Surrogate-model predictions

Sr(001) on ZnO(10−10) (wurtzite structure) / ML-estimated r2SCAN+rVV10 (remark: this method failed a lab check: a work of adhesion's change between two substrates) / work of separation W_sep 1.4 J/m²
C2/m Pt3Si(110) on P42/mnm MgF2(101) / ML-estimated r2SCAN+rVV10 (remark: this method failed a lab check: work of separation) / work of separation W_sep 0.6 J/m²
bcc Ta(111) on rhombohedral RbSmSe2(10-11) / ML-estimated r2SCAN+rVV10 (remark: this method failed a lab check: work of separation) / work of separation W_sep 1.3 J/m²
hexagonal Pd2Si(10-10) on hexagonal Ti3Se4(10-10) / ML-estimated r2SCAN+rVV10 / work of separation W_sep 1.8 J/m²
I41/amd HfSiO4(110) on Fm-3m Li3Sb(100) / ML-estimated r2SCAN+rVV10 / work of separation W_sep 0.8 J/m²
cubic TiPtGe(110) on cubic InAs(100) / ML-estimated r2SCAN+rVV10 / work of separation W_sep 2.3 J/m²
fcc Ac(110) on tetragonal Sn(101) / ML-estimated r2SCAN+rVV10 / work of separation W_sep 2.2 J/m²
Td-TaIrTe4(001) on tetragonal TiAl3(101) / ML-estimated r2SCAN+rVV10 / work of separation W_sep 1.1 J/m²
cubic Co2MnSi(211) on tetragonal MoO2(100) / ML-estimated r2SCAN+rVV10 / work of separation W_sep 1.7 J/m²
Pm-3m PrMg(110) on Cmcm ScGe(111) / ML-estimated r2SCAN+rVV10 / work of separation W_sep 1.8 J/m²
Pm-3m ThRh3(110) on Pbcn Rh2S3(001) / ML-estimated r2SCAN+rVV10 (remark: this method failed a lab check: work of separation) / work of separation W_sep 3.3 J/m²
tetragonal Mo5Si3(110) on trigonal SiO2(01-11) / ML-estimated r2SCAN+rVV10 (remark: this method failed a lab check: work of separation) / work of separation W_sep 2.1 J/m²
fcc Al(100) on trigonal Co2AlSi2(01-11) / ML-estimated r2SCAN+rVV10 / work of separation W_sep 2.9 J/m²
cubic YZn(100) on hcp Os(0001) / ML-estimated r2SCAN+rVV10 / work of separation W_sep 3.8 J/m²
CsCl-type ThTe(110) on cubic SiGe(110) / ML-estimated r2SCAN+rVV10 (remark: this method failed a lab check: work of separation) / work of separation W_sep 2.2 J/m²
Cmcm CrB(010) on I4/mcm CuAl2(101) / ML-estimated r2SCAN+rVV10 / work of separation W_sep 4.1 J/m²
P6/mmm ScB2(0001) on Pnma TiSi(001) / ML-estimated r2SCAN+rVV10 / work of separation W_sep 3.8 J/m²
tetragonal AlGaAs2(112) [zincblende (110)] on cubic Cu3TaSe4(110) / ML-estimated r2SCAN+rVV10 / work of separation W_sep 0.8 J/m²
P4/mmm MnPt(110) on Fm-3m Pt(100) / ML-estimated r2SCAN+rVV10 / work of separation W_sep 4.6 J/m²
bcc Mo(110) on trigonal MgAl2C2(10-11) / ML-estimated r2SCAN+rVV10 (remark: this method failed a lab check: work of separation) / work of separation W_sep 2.3 J/m²
Fm-3m NaCl(100) on Pm-3m KZnF3(100) / ML-estimated r2SCAN+rVV10 / work of separation W_sep 0.9 J/m²
Pnma Ru4Si3(001) on I4/mmm TaNi2(110) / ML-estimated r2SCAN+rVV10 / work of separation W_sep 4.8 J/m²
Pnma IrSi(101) on P21 AsS2(100) / ML-estimated r2SCAN+rVV10 (remark: this method failed a lab check: work of separation) / work of separation W_sep 1.5 J/m²
hexagonal WN(0001) on bcc Na(100) / ML-estimated r2SCAN+rVV10 / work of separation W_sep 2.8 J/m²